These calculated values have been blurred a little, so none is exact.

For reference, the approximate r2SCAN meta-GGA bulk-to-interface segregation energy ΔE_seg (Si0.75Ge0.25 bulk reference) for substitutional Ga on Ge or Si sites at the Si0.75Ge0.25/Si(001) interface (1.69×10¹⁴ per cm²) (remark: the alloy is an ordered stand-in) is about 0.06 eV.
With exchange and correlation described by approximate HSE06 hybrid DFT, the bulk-to-interface segregation energy ΔE_seg (GaP bulk reference) for interstitial Br at the GaP/Si(001) interface (1.69×10¹⁴ per cm²) is about -0.4 eV.
Based on approximate HSE06 hybrid DFT, the bulk-to-interface segregation energy ΔE_seg (GaAs bulk reference) for Na as an interstitial at the interface of GaAs on Ge(110) (1.46×10¹⁴ per cm²) is estimated at -0.16 eV.
Approximate HSE06 hybrid DFT puts the ΔE_seg (bulk Si → interface) for Li as an interstitial at the interface of GaP on Si(001) (1.69×10¹⁴ per cm²) at about -0.01 eV.
For a system consisting of O in place of As or P at the interface of In0.5Ga0.5As on InP(001) (0.72×10¹⁴ per cm²), the approximate r2SCAN meta-GGA bulk-to-interface segregation energy ΔE_seg (In0.5Ga0.5As bulk reference) is about -0.24 eV.
The approximate HSE06 hybrid DFT data give the bulk-to-interface segregation energy ΔE_seg (Si0.5Ge0.5 bulk reference) for substitutional Be on Ge or Si sites at the Si0.5Ge0.5/Si(001) interface (1.69×10¹⁴ per cm²) (remark: the alloy is an ordered stand-in) as 0.1 eV.
